Machine-learning estimates for known or invented materials

Nb3Mo2Fe (131) surface in Cmmm / ML-RPBE / RPBE adsorption energy of O: -2.02 eV
ZrFe2 (100) surface in Fd-3m / an ML model of the study of adsorption in HSE06 (starting from r2SCAN's structures) / energy of adsorption of OH from the Heyd–Scuseria–Ernzerhof (HSE06) functional: -2.03 eV
Pd4ZnAl (120) surface in Pmn21 / an ML model of the study of adsorption in HSE06+D4 (starting from r2SCAN's structures) / ΔE_C* (HSE06+D4): 3.23 eV
ZrAgAu6 (101) surface in C2/m / an ML model of the study of adsorption in HSE06+D4 (starting from r2SCAN's structures) / ΔE_H* (HSE06+D4): -0.26 eV
Ni4PdMn3 (104) surface in P4/mmm / an ML model of the study of adsorption in HSE06 (starting from r2SCAN+rVV10's structures) / Ead of S using HSE06: -2.20 eV
CaIr4Ge2 (101) surface in P42/mnm / ML-RPBE / RPBE adsorption energy of H: -0.73 eV
Ti2CoNi in P4/mmm, (110) surface / ML-RPBE / energy of adsorption of OH (GGA-RPBE): -1.65 eV
Cs3Li3Ta2Cd3P4O21 in R3m, (10-11) surface / ML-RPBE / RPBE adsorption energy of C: 4.62 eV